# Approximate values from a learned model for possibly hypothetical materials

We ran ML-DFT (r2SCAN) on Ni2HfSiO6 (P21/c) and found that its ε_elec from r2SCAN is 4.56.
We ran ML-r2SCANh on K3AlH3 (C2/m) and found that its electronic dielectric constant is 3.68.